{"compound": "Cs6ZnAu8", "space_group": "No. 42", "method": "ML-HSE", "predicted band gap [eV]": 0.53}
{"compound": "BaSr2SnS4", "space_group": "Imma", "method": "ML-HSE", "predicted band gap [eV]": 2.65}